Values estimated by a neural network for real and hypothetical materials (not simulated directly)

NiCuAl2S4 (I-4, No. 82) was studied in ML-DD-r²SCANH with spin-orbit coupling, where its difference between the lowest direct and fundamental band gaps (E_dir − Eg) in DD-r2SCANH equals 0.060 eV. Within ML-DD-r²SCANH with spin-orbit coupling, Ge3Fe2S3 (R-3, No. 148) is found to have a difference between the lowest direct and fundamental band gaps (E_dir − Eg) in DD-r2SCANH of 0.086 eV. Within ML-DD-r²SCANH with spin-orbit coupling, InYS2 (Pmn21, No. 31) is found to have a difference between the lowest direct and fundamental band gaps (E_dir − Eg) in DD-r2SCANH of 0.489 eV. glaserite-type Rb3YV2O8 was studied in ML-DD-r²SCANH with spin-orbit coupling, where its difference between the lowest direct and fundamental band gaps (E_dir − Eg) in DD-r2SCANH equals 0.065 eV. Within ML-DD-r²SCANH with spin-orbit coupling, BaRh2O2 (I41/amd, No. 141) is found to have a difference between the lowest direct and fundamental band gaps (E_dir − Eg) in DD-r2SCANH of 0.020 eV. Be6Mg7F26 (Immm, No. 71) was studied in ML-DD-r²SCANH with spin-orbit coupling, where its difference between the lowest direct and fundamental band gaps (E_dir − Eg) in DD-r2SCANH equals 0.000 eV. RbAlSiSe4 (P21/c, No. 14) was studied in ML-DD-r²SCANH with spin-orbit coupling, where its difference between the lowest direct and fundamental band gaps (E_dir − Eg) in DD-r2SCANH equals 0.057 eV. Within ML-DD-r²SCANH with spin-orbit coupling, In3VO7 (P21/m, No. 11) is found to have a difference between the lowest direct and fundamental band gaps (E_dir − Eg) in DD-r2SCANH of 0.069 eV. Sr2BiF (Cmce) was studied in ML-DD-r²SCANH with spin-orbit coupling, where its difference between the lowest direct and fundamental band gaps (E_dir − Eg) in DD-r2SCANH equals 0.009 eV. Within ML-DD-r²SCANH, K2HfSe3 (C2/m) is found to have a difference between the lowest direct and fundamental band gaps (E_dir − Eg) in DD-r2SCANH of 0.315 eV. K2Sn2Ge3Te2Br2Cl6 (P1, No. 1) was studied in ML-DD-r²SCANH with spin-orbit coupling, where its difference between the lowest direct and fundamental band gaps (E_dir − Eg) in DD-r2SCANH equals 0.022 eV. Within ML-DD-r²SCANH with spin-orbit coupling, Li9Ac2Al3S4O20 (C2/c, No. 15) is found to have a difference between the lowest direct and fundamental band gaps (E_dir − Eg) in DD-r2SCANH of 0.036 eV. Ca2AlPO6 (P21/c, No. 14) was studied in ML-DD-r²SCANH with spin-orbit coupling, where its difference between the lowest direct and fundamental band gaps (E_dir − Eg) in DD-r2SCANH equals 0.013 eV. Within ML-DD-r²SCANH with spin-orbit coupling, KBaAmO4 (I4mm, No. 107) is found to have a difference between the lowest direct and fundamental band gaps (E_dir − Eg) in DD-r2SCANH of 0.083 eV. Within ML-DD-r²SCANH with spin-orbit coupling, Li4Be3P14O26 (P-6m2, No. 187) is found to have a difference between the lowest direct and fundamental band gaps (E_dir − Eg) in DD-r2SCANH of 0.022 eV. SrLaScO4 (I4mm, No. 107) was studied in ML-DD-r²SCANH with spin-orbit coupling, where its difference between the lowest direct and fundamental band gaps (E_dir − Eg) in DD-r2SCANH equals 0.142 eV.